ML estimates for known or invented materials (not simulated directly):

crystal, space group, method, remark, highest zone-center phonon frequency [cm⁻¹]
La3GaOS5, Pnma, ML-DFT-r2SCAN, without LO-TO splitting, 460